Estimates from a network trained on simulations (not simulated directly).

Compound & Space group & Functional & Cohesive energy Ec [eV per atom] \\
\hline
Bi2NiO6Pd & R3, #146 & ML-r²SCAN & 4.03 \\
Ag2In6O15V2 & C2/m, #12 & ML-r²SCAN & 4.70 \\